Neural-network predictions for materials that may not exist (not simulated directly):

Ti3Mo2Ni(104) surface (P4/mmm, no. 123)
functional: ML-r²SCAN
scalar surface stress ½ Tr f (positive if tensile): 2.0 N/m

VPt6Au (P4/mmm, no. 123)
functional: ML-r²SCAN
cohesive energy including spin-orbit coupling: 5.1 eV per atom